Estimates, from a fitted model

For each compound: ML-estimated enthalpy of formation from the elements [eV/atom]; ML-estimated compression modulus [gigapascals]; ML-estimated Debye temperature [K]; ML-estimated atomic volume Ω [Å³]; ML-estimated thermal conductivity [W/(m K)]
P2Te3 0.04 28 176 27.5 1.6
NaY2 0.02 28 221 34.9 11
Ca3Si5 -0.43 62 456 21.7 16
ClI4NdSSr2 -2.11 26 159 35.2 0.50
CeFO -4.15 120 381 15.42 4.3
MgSb -0.37 42 248 27.2 2.9
As2CaCdO7 -1.94 90 379 13.32 2.9
F15Ho3Li3Lu -4.08 90 364 12.03 3.3
Cs2KLaBr6 -2.18 14 126 41.7 0.53
CoBr [F-43m] -0.48 24 167 22.3 3.5
H2Na2O5Se -1.38 29 336 12.36 1.5
Cs4F14HMn2Na -2.84 23 204 17.41 0.8
ordered Cs0.5Na0.5Cl -2.21 19 196 30.5 0.9
cubic Ni2SiTi [Fm-3m] -0.66 180 370 12.09 11
Nb2Ni -0.15 200 357 15.61 13
Br14Hg3Rb4Zn2 -1.26 15 117 34.6 0.34
Br6I2MnNa3Sm -1.68 18 145 32.7 0.52
CHg2 0.75 54 133 18.77 12
BaV2S6 -1.19 33 235 22.8 1.4
GeRhSSeSm -1.23 100 265 19.81 3.9
orthorhombic S4TbV [Fddd] -1.41 57 271 22.2 2.2
LuPd5 -0.51 160 276 16.77 43
Dy1.88Gd0.12SO2 -3.65 120 381 16.53 5.3
Fe0.98Ni0.02 0.01 160 459 11.79 73
H2N2O11Sn2Sr3 -1.80 62 334 12.81 1.6
CuYb2 -0.17 31 152 28.0 17
Br2S2W -0.57 15 143 27.2 1.8
DySn9As7 -0.27 54 239 24.9 8
LaMn -0.01 40 186 25.8 5.3
CoGdH5O8W -1.82 76 365 9.97 1.7
BiS0.71Te0.29I -0.36 23 131 32.3 0.58
Gd2Ir3Si5 -0.97 170 324 16.55 6.8